Estimates for ideal, clean interfaces

AlB2-type ThNi₂(101̄0) on body-centered cubic Ta(100) by estimated r2SCAN+rVV10 => ideal work of separation 5.2 J/m²